Predictions of a model fitted to DFT for possibly hypothetical materials (not calculations):

ML-r2SCAN+rVV10 run on P63/mmc MnBi(10-10) on P63/mmc Ta4AlC3(0001) (remark: this method failed a lab check) finished: work of separation per unit area = 2.42 J/m2
an ML model of a learned potential run on amorphous La55Si45 oxynitride with 5% N finished: mass density (ρ) = 4.84 g/cm^3
ML-DD-RSH-CAM run on Ru₂Ge₃ [Pbcn], point defect Ga_Ge (remark: further charges may be stable) finished: ε(0/1-) − Ev = 0.00 eV
ML-r2SCAN+rVV10 run on W₂MoTe₂Se₄ [P3m1] finished: effective mass of holes = 0.93 m_0
ML-r2SCAN+rVV10 run on a-Si₀.₆₄Sr₀.₃₆O₁.₄₂₈N₀.₁₄₁ (remark: a learned potential made the glass) finished: energy of formation = -2.95 eV atom⁻¹
ML-r2SCAN+rVV10 run on Ag₃Sn(100) covered by Ag(100) (remark: this method failed a lab check) finished: work of separation per unit area = 1.97 J/m2
ML-HSE06 + spin-orbit coupling run on InAs₀.₇₅Sb₀.₂₅–Al₀.₈₇₅Ga₀.₁₂₅Sb heterointerface on GaSb(001) (remark: this method failed a lab check) finished: valence band step from Al₀.₈₇₅Ga₀.₁₂₅Sb to InAs₀.₇₅Sb₀.₂₅ = 0.03 eV
ML-r2SCAN+rVV10 run on amorphous B25Zr51N17H7 at 2.310 g/cm³ (remark: a learned potential made the glass) finished: energy of formation = -0.76 eV atom⁻¹
an ML model of a learned potential run on amorphous Ta47Si39Y14 oxide finished: mass density (ρ) = 5.03 g/cm^3
ML-HSE06 run on Li8Mn3Cr(PO4)6 [P1] finished: estimated electronic band gap = 3.63 eV
ML-r²SCAN run on Hf₆Os₇Al₁₆(111) slab [Fm-3m] finished: E_surf = 2.00 J/m2
ML-r²SCAN run on Ir₆Ga₂B [Fm-3m] finished: shear modulus = 119 GPa
ML-r2SCAN+rVV10 with HSE06 band edges run on Au(111)/delafossite-structured CuAlO₂(01−12) stack finished: n-type barrier height = 2.04 eV
ML-RPBE run on KPrCdZnS4 [P3m1], (11-20) surface finished: DFT (RPBE) adsorption energy for N* = 1.90 eV
ML-r2SCAN+rVV10 run on amorphous Si57Ca35Al8 oxide (remark: a learned potential made the glass) finished: energy of formation = -3.17 eV atom⁻¹
ML-r²SCAN run on Sr2Sb3Pt22Rh3 [P-1] finished: Drude plasma energy ħΩ_p = 2.54 eV
ML-HSE06 on a learned potential's paths run on HgMg₇Te₈ [F-43m], Mg vacancy (V_Mg) diffusion, ion charge: 2, path: the easiest finished: migration barrier = 0.84 eV
ML-r2SCAN+rVV10 run on La5Te3CS [I4/m] finished: Drude plasma energy ħΩ_p = 2.77 eV
ML-HSE06 + spin-orbit coupling run on GaAs0.625Sb0.375/In0.3125Al0.6875As on InP(001) (remark: this method failed a lab check) finished: valence band step from In₀.₃₁₂₅Al₀.₆₈₇₅As to GaAs₀.₆₂₅Sb₀.₃₇₅ = 0.67 eV
ML-r²SCAN run on Zn₄B₆O₁₂Se [I-43m] finished: estimated electronic band gap = 5.19 eV
ML-r²SCAN run on Y₂BiSbO₈ [Cmmm] finished: shear modulus = 73 GPa
ML-r²SCAN run on crystalline Ag₃Cu–amorphous HfO₂ interface, interfacial oxygen 4.5 nm⁻² (remark: a learned potential made the glass; this method failed a lab check) finished: metal gate effective work function = 5.99 eV
an ML model of a dielectric-dependent hybrid + spin-orbit coupling run on β-In₀.₅Ga₁.₅O₃–β-Al₀.₅In₀.₂₅Ga₁.₂₅O₃ heterointerface on β-Al₀.₂₅Ga₁.₇₅O₃(010) (remark: this method failed a lab check) finished: valence band step from β-Al₀.₅In₀.₂₅Ga₁.₂₅O₃ to β-In₀.₅Ga₁.₅O₃ = -0.04 eV
ML-r2SCAN+rVV10 run on HfO₂(010) (Pbca) covered by Nb₃Al₂C(100) (remark: this method failed a lab check) finished: work of separation per unit area = 2.52 J/m2